Rough figures, taken from calculations and perturbed at random

- silicon, Si_i interstitial beside Ga on the Si site: approximate HSE06 (remark: Ga_Si–Si_i(+1) has rearranged away from the named sites) Fermi-level-dependent binding energy at the conduction band's bottom 0.59 eV
- 4H-SiC, nearest-neighbor pair of an extra, interstitial N atom and Cl replacing a C atom: approximate HSE06 0/-1 transition level relative to the CBM (downward) -0.1 eV